README: all listed values are machine-learned estimates of what the stated method would give and should not be cited as calculations or measurements. Some random noise has been added.

Q: What is the estimated r²SCAN film-substrate work of separation (including relaxation, with the impurity remaining on the surface where it is more stable) for the interface between Ta(110) and Pd₂Si(101̄1) containing boron at an areal density of 11.7 nm^-2 (remark: not checked against measurements)? A: 2.6 J m-2.
[estimated r²SCAN] The relaxed separation work for an interface holding 11.8 atoms of oxygen per square nanometre between Hf(0001) and Hf-terminated HfB₂(0001) (remark: not checked against measurements) is 2.02 J m-2.
Going by estimated HSE, the pairing energy (neutral pair from neutral constituents, > 0 is attractive) for a Mn–C defect pair (Mn_Ge–C_i) in Ge should be about 2.65 eV.
If estimated r²SCAN is used for Tl(0001) on β-gallia-type Ga₂O₃(100) with a sheet density of 1.2e15 oxygen atoms per cm² between them (remark: not checked against measurements), the resulting interfacial work of separation is about 0.0 J m-2.
Turning to Ca on Si's site next to Sb on Ge's site in zinc-blende SiGe (F-43m, an ordered alloy), the estimated HSE complex binding energy (neutral defects, positive = bound) amounts to 1.5 eV.
Within estimated HSE, the E$_{bind}$ (positive means attraction) for neutral defects for a complex of a vanadium dopant on a Zn site and a N dopant on a Te site in ZnTe (F-43m) comes to 2.6 eV.
Within the estimated HSE approximation, the binding energy (positive if they attract) (between neutral defects) for the B interstitial complexed with substitutional Ga (B_i–Ga_Si) in Si takes the value about 1.78 eV.
The relaxed separation work obtained with estimated r2SCAN+rVV10 for AgMg(110) on MoB₂(101̄4) with zirconium impurities at 2.1e14 cm⁻² between them (remark: this method has passed no lab check, and failed one on pairs that react) is about 2.4 J m-2.
